# Properties predicted by machine learning for possibly hypothetical materials (not calculations)

Q: What does ML-r2SCAN+rVV10 with HSE06 band edges give for indium incorporated on the tin sublattice in SnZrS3 (space group Pnma, orthorhombic) (remark: further charges may be stable)?
A: The donor ionization energy (+1/0) is 0.9 eV.

Q: What does ML-DFT-HSE06 give for a phosphorus interstitial in Al2AsP (space group R3m, rhombohedral) (remark: further charges may be stable)?
A: The donor ionization energy (+1/0) is 1.1 eV.

Task: estimate the ML-DFT-HSE06 result for interstitial Li in RhGeTe3 (space group R-3) (remark: further charges may be stable).
Answer: donor ionization energy (+1/0) 0.1 eV

Task: estimate the ML-DFT-HSE06 result for palladium incorporated on the aluminum sublattice in AlY3O6 (space group Ia-3, cubic) (remark: further charges may be stable).
Answer: donor ionization energy (+1/0) 3.4 eV

Q: What does ML-r2SCAN+rVV10 with HSE06 band edges give for an arsenic interstitial in Al3LaAs4 (space group P-43m, cubic) (remark: further charges may be stable)?
A: The donor ionization energy (+1/0) is 0.7 eV.

Q: What does ML-DFT-HSE06 give for iron incorporated on the lithium sublattice in PrLiO2 (space group P21/c, monoclinic) (remark: further charges may be stable; 4f levels left out)?
A: The donor ionization energy (+1/0) is 1.4 eV.

Task: estimate the ML-r2SCAN with HSE06 band edges result for F vacancy in LiFeF4 (space group C2/c) (remark: further charges may be stable).
Answer: donor ionization energy (+1/0) 1.6 eV

Task: estimate the ML-r2SCAN+rVV10 with HSE06 band edges result for I on Te's site in NaLaTe2 (space group Fd-3m) (remark: further charges may be stable).
Answer: donor ionization energy (+1/0) 0.0 eV

Task: estimate the ML-r2SCAN with HSE06 band edges result for a sulfur interstitial in VCs3O3S (space group P21/m, monoclinic) (remark: further charges may be stable).
Answer: donor ionization energy (+1/0) 3.7 eV

Task: estimate the ML-DFT-HSE06 result for bromine incorporated on the sulfur sublattice in SrS3 (space group P-421m, tetragonal) (remark: further charges may be stable).
Answer: donor ionization energy (+1/0) 1.8 eV

Task: estimate the ML-DFT-HSE06 result for indium incorporated on the cadmium sublattice in Cd4Te3S (space group Pmm2, orthorhombic) (remark: further charges may be stable).
Answer: donor ionization energy (+1/0) 0.0 eV

Q: What does ML-r2SCAN+rVV10 with HSE06 band edges give for gallium incorporated on the magnesium sublattice in Mg2BaSb2 (space group P-3m1, trigonal) (remark: further charges may be stable)?
A: The donor ionization energy (+1/0) is 0.2 eV.